Crystal  Space group  Method  S-wave velocity V_S [km s⁻¹]
RbDyCdTe3  Cmcm  ML-r²SCAN+rVV10  1.6
SrNi5  P6/mmm  ML-r2SCAN  2.8
Cr₂Co₃Sn₃WO₁₂  P2₁  ML-r²SCAN+U  2.7
intermetallic ScZnIn₂  I4/mmm  ML-r2SCAN  2.5
La₆AsP₂Te₃  C2/m  ML-r²SCAN+rVV10  2.5
YLaRh2Si2  C2  ML-r2SCAN  2.5
La₂IBr₅  Pm  ML-r²SCAN+rVV10  1.7
ZrGaAl  Imma  ML-r2SCAN  4.0
SbAsSe₃S  P1  ML-r²SCAN+rVV10  1.5
silver bismuth sulfide (AgBiS₂)  R3̄m  ML-r2SCAN  1.6
iron tungsten germanide (FeW₄Ge₁₀)  I4/mmm  ML-r2SCAN  3.5
PtPbSe2O2  Amm2  ML-r²SCAN+rVV10  1.7